Ga2Sr3As4 / ML-estimated electron effective mass / 0.77 m₀
In0.39Ga0.61N / ML-estimated electron effective mass / 0.11 m₀